Estimates, from a fitted model

# ML-estimated band gap [electronvolts]; ML-estimated formation enthalpy [eV/atom]; ML-estimated highest optical phonon frequency [cm⁻¹]; ML-estimated high-frequency dielectric constant; ML-estimated bulk modulus K [GPa]
As1 Cl2 La3 Se5 2.15, -1.85, 273, 6.4, 47
I4 O1 W1 0.95, -0.66, 584, 7.7, 19
NaCr0.92Ga0.08Te2 0.53, -0.68, 236, 10, 35
Cu0.78In0.26Ga0.74Se2 1.44, -0.59, 257, 7.6, 55
MgGa0.04Al1.96S4 4.18, -1.46, 491, 4.9, 72
Na4 Se15 Zr3 1.71, -1.06, 273, 7.2, 30
Co2 Gd1 O6 Sc1 1.54, -2.60, 701, 5.9, 190
RbMg4Ga5O12 4.65, -2.55, 779, 3.0, 120
Sr2Ca0.6Ba0.4S3 3.92, -2.43, 276, 4.4, 54
Zr0.63Ta1.37N3.03O0.12 1.71, -1.39, 861, 10, 270
Sn0.25Mn0.75O2 (I4_1/amd, no. 141) 1.55, -1.85, 750, 6.5, 190
N1.6P0.4 4.36, 0.45, 2006, 3.2, 17
B1 In2 Sb3 Se12 1.46, -0.29, 573, 8, 22
LaAgTe2 1.18, -1.18, 142, 10, 45
BiSb2S4Cl 1.49, -0.43, 327, 11, 31
SnB1.9Fe0.1O3F2 3.96, -2.51, 1125, 3.3, 64
Bi1.75Sb0.25Te3 0.16, -0.15, 142, 37, 36
ScAgS2 2.07, -1.43, 342, 7.5, 69
O9 Si3 Sr1 Zr1 6.59, -3.36, 1091, 2.8, 120
Ag0.6Tl0.4In2CuSe4 1.03, -0.50, 221, 8, 43
Nb1 O6 Rh1 Sr2 1.94, -2.71, 821, 5.6, 170
Ba2MnAg1.86Se1.8S0.2O2 1.23, -1.73, 423, 6.6, 61
Cl10 Fe1 Hg2 K1 Rb2 2.47, -1.46, 322, 3.1, 17
CuC0.99S0.99N0.99Br0.01 3.84, 0.16, 2195, 4.2, 40